Surrogate-model predictions

1. monoclinic HfO2 (P21/c), Ba on Hf's site next to a vacancy of Hf: ML-estimated HSE06 (remark: shallow levels aren't counted) trap level E<sub>t</sub> − E<sub>v</sub> (-4/-6) 3.08 eV